Machine-learning estimates, not calculations

We ran ML-HSE06 hybrid DFT on Sn on Ge's site next to interstitial Fe in zinc-blende SiGe in F-43m (an ordered alloy) and found that its binding energy of the complex ((Sn_Ge–Fe_i)^{0} formed from Sn_Ge^{0} + Fe_i^{0}, energy cost of separating the pair) is 0.07 eV. When the silver–fluorine complex (Ag_Si–F_i) in diamond cubic Si is calculated with estimated HSE06 hybrid DFT, the binding energy of the complex (neutral pair from neutral constituents, energy cost of separating the pair) is 1.47 eV.